Values estimated by a neural network for possibly hypothetical materials (not simulated directly):

When Pnma HfSi(001) on P-3m1 Ba5Ta4O15(0001) is calculated with ML-r2SCAN+rVV10 with HSE06 band edges (remark: this method failed a lab check), the electron barrier is 0.34 eV.

We ran ML-r2SCAN+rVV10 with HSE06 band edges on cubic GaN (110) contacted by HoHg (110) (remark: this method failed a lab check; 4f levels left out) and found that its electron barrier is 0.85 eV.

We ran ML-r2SCAN+rVV10 with HSE06 band edges on CsN3 (110) contacted by CuAu (001) (remark: this method failed a lab check) and found that its electron barrier is 3.60 eV.

We ran ML-r2SCAN+rVV10 with HSE06 band edges on Y3GaO6 (110) contacted by W2B (001) (remark: this method failed a lab check) and found that its electron barrier is 1.59 eV.

When P4/nmm PaAs2(001) on R-3 CaSnF6(01-12) is calculated with ML-r2SCAN+rVV10 with HSE06 band edges (remark: this method failed a lab check), the electron barrier is 1.05 eV.

When PbI2 (0001) [4H polytype] contacted by Ti (0001) is calculated with ML-r2SCAN+rVV10 with HSE06 band edges (remark: this method failed a lab check), the electron barrier is 0.58 eV.

When ZnSnF6 (01-12) contacted by HfRu (110) is calculated with ML-r2SCAN+rVV10 with HSE06 band edges (remark: this method failed a lab check), the electron barrier is 0.26 eV.

We ran ML-r2SCAN+rVV10 with HSE06 band edges on SrCuAs (10-10) contacted by TiRe (110), lattice match 3 (remark: this method failed a lab check) and found that its electron barrier is 0.63 eV.

When Pm-3m NbO(110) on Cm ScAl3N4(010) [wurtzite (11-20)] is calculated with ML-r2SCAN+rVV10 with HSE06 band edges (remark: this method failed a lab check), the electron barrier is 1.82 eV.

We ran ML-r2SCAN+rVV10 with HSE06 band edges on P-6m2 WN(0001) on Pnma Sn2S3(001) (remark: this method failed a lab check) and found that its electron barrier is 0.69 eV.

We ran ML-r2SCAN+rVV10 with HSE06 band edges on I4/mcm Fe2B(001) on P4/nmm Bi2OS2(001) (remark: this method failed a lab check) and found that its electron barrier is -0.43 eV.

We ran ML-r2SCAN+rVV10 with HSE06 band edges on Ba2PdF6 (100) contacted by Co2Si (100) (remark: this method failed a lab check) and found that its electron barrier is 1.25 eV.

When ZnAl2Se4 (100) contacted by YZn (100) is calculated with ML-r2SCAN+rVV10 with HSE06 band edges (remark: this method failed a lab check), the electron barrier is 1.07 eV.

When KO (010) contacted by Al (111) is calculated with ML-r2SCAN+rVV10 with HSE06 band edges (remark: this method failed a lab check), the electron barrier is 2.30 eV.

We ran ML-r2SCAN+rVV10 with HSE06 band edges on VFeSb (110) contacted by Ta5Ge3 (110) (remark: this method failed a lab check) and found that its electron barrier is 0.66 eV.

When InSbS3 (001) contacted by HoRh (110) is calculated with ML-r2SCAN+rVV10 with HSE06 band edges (remark: this method failed a lab check; 4f levels left out), the electron barrier is 0.28 eV.